{"compound": "Sc₃IrIn₂", "space_group": "P4̄3m", "system": "(1 0 0) facet", "method": "ML-r²SCAN+rVV10", "E_vac − EF [eV]": 3.62}